C12H8CuIN2 (P-1) was studied in ML-r2SCAN with spin–orbit coupling, where its CB spin splitting equals 0.0 meV.
Within ML-r2SCAN with spin–orbit coupling, NH4SmHP3O10 (P-1) is found to have a CB spin splitting of 0.0 meV.
Within ML-r2SCAN with spin–orbit coupling, CaAu2F12 (P-4m2) is found to have a CB spin splitting of 0.0 meV.
Within ML-r2SCAN with spin–orbit coupling, Li6TaSbO8 (I41/amd) is found to have a CB spin splitting of 0.0 meV.